Estimates, from a fitted model

For each compound: ML-estimated band gap E_g [eV]; ML-estimated highest optical phonon frequency [cm-1]; ML-estimated Debye temperature [kelvins]; ML-estimated linear thermal expansion coefficient [×10⁻⁶ K⁻¹]
K<sub>5</sub>NiPt<sub>2</sub>Br<sub>11</sub>, 1.6, 263, 140, 42.6
Cr<sub>0.99</sub>Sc<sub>0.01</sub>TaO<sub>4</sub>, 2.9, 875, 530, 4.7
In0.83Al0.17As, 0.76, 343, 260, 5.3
K<sub>3</sub>Ag<sub>9</sub>(PS<sub>4</sub>)<sub>4</sub>, 2.7, 551, 210, 17.0
ZnW0.09Mo0.91Se4, 1.4, 358, 190, 13.6
La3Sb2Se7Br, 1.3, 217, 210, 15.5
Yb<sub>2</sub>CdO<sub>4</sub>, 4.1, 611, 350, 7.4
Na<sub>0.98</sub>In<sub>0.9</sub>Sn<sub>0.02</sub>S<sub>2</sub>, 2.7, 296, 300, 19.2
Cd<sub>0.96</sub>Hg<sub>0.04</sub>Te, 1.3, 151, 160, 4.9
K<sub>2</sub>P<sub>3</sub>, 1.4, 516, 270, 26.8
monoclinic Mg<sub>0.999</sub>Y<sub>0.001</sub>MoO<sub>4</sub> (C2/m), 5.0, 986, 420, 10.2
Rb2Be3IrBr12, 2.3, 498, 130, 31.1
BaTe<sub>0.92</sub>S<sub>0.08</sub>, 3.1, 133, 170, 14.8
Pb<sub>0.5</sub>Ba<sub>0.5</sub>Se, 1.5, 135, 180, 15.2
Li2Zr3NiS8, 1.2, 412, 320, 13.6
La<sub>8</sub>Pd<sub>2</sub>AuBrO<sub>15</sub>, 1.7, 630, 330, 10.6
CdV<sub>2</sub>H<sub>4</sub>O<sub>4</sub>, 2.2, 2461, 420, 14.6
tetragonal Zn<sub>3</sub>P<sub>1.6</sub>As<sub>0.4</sub> (P4<sub>2</sub>/nmc), 1.2, 349, 320, 12.5
InP<sub>0.9</sub>Sb<sub>0.1</sub>, 1.1, 324, 290, 4.8
tetragonal GdCsSe<sub>2</sub> (I4<sub>1</sub>md), 3.1, 177, 190, 16.2
K2CuGeSe4, 1.7, 297, 190, 24.8
ordered Sn<sub>0.5</sub>Ge<sub>0.5</sub>AgS<sub>1.5</sub>Se<sub>0.5</sub>, 1.8, 383, 190, 10.9
orthorhombic AgSb<sub>3</sub>As<sub>2</sub>S<sub>8</sub> (Pna2<sub>1</sub>), 1.7, 368, 200, 17.0
monoclinic K<sub>3</sub>Ta<sub>2</sub>AsTe<sub>11</sub> (Cc), 0.8, 256, 140, 27.0